# Predictions of a model fitted to DFT for real and hypothetical materials

crystal	symmetry	system	theory	remark	result
Si–Ta–Ti–O–N glass (19.6 at.% Si, 12.1 at.% Ta, 3.9 at.% Ti, 38.6 at.% O and 25.8 at.% N)	-	-	ML-HSE	a learned potential made the glass	predicted band gap Eg including band-tail states 3.09 eV
nickel manganese nitride NiMn₁₀N₈	C2/m, no. 12	-	ML-r²SCAN	-	intrinsic resistivity at 300 K 84 uOhm cm
monolayer WSi2N4 on PtTe	-	-	ML-r2SCAN+rVV10 with HSE06 band edges	this method failed a lab check	n-type Schottky barrier height 1.73 eV
potassium calcium beryllium bromide KCaBeBr₅	C2/c, no. 15	-	ML-r2SCAN+rVV10	-	ΔEf -1.81 eV/atom
Sr–Si–Ta–O glass (25 at.% Sr, 11.9 at.% Si, 4.1 at.% Ta and 59 at.% O)	-	-	ML-r2SCAN+rVV10	a learned potential made the glass	Young modulus 62 GPa
indium chromium fluoride In₃CrF₆	R3̄, no. 148	-	ML-r2SCAN+U and HSE06	-	static relative permittivity 28.5
Cu₃Si (tricopper silicide)	Imm2, no. 44	(100) slab	ML-r²SCAN	-	surface energy per unit area 1.26 J/m^2
β-Al₀.₅In₀.₅GaO₃/β-(Al₀.₇₅In₀.₂₅)₂O₃ heterojunction grown on β-Ga₂O₃(010)	-	-	an ML model of a dielectric-dependent hybrid+SOC	this method failed a lab check	band offset VBM(β-Al₀.₅In₀.₅GaO₃) − VBM(β-Al₁.₅In₀.₅O₃) 0.45 eV